1. CsCu2Sb6 in P6/mmm: ML-r2SCAN meta-GGA estimated band-gap energy 0.0 eV
2. Pd3AuGa2 intermetallic in Ibam: ML-r2SCAN meta-GGA estimated band-gap energy 0.0 eV